Calculated results with some random noise added

The 1NN complex of a single Y atom replacing Hf with substitutional F on the O site in o-HfO2 (space group Pca21) was studied in approximate HSE06, where its association energy for F_O(+1) + Y_Hf(0) → F_O–Y_Hf(+1) equals 0.13 eV.